Machine-learning estimates, not calculations

{"formula": "Sr2Si(001) with a NiSi(001) overlayer", "xc": "ML-estimated r²SCAN+rVV10", "remark": "this method failed a lab check: work of separation", "work of separation [J/m²]": 1.9}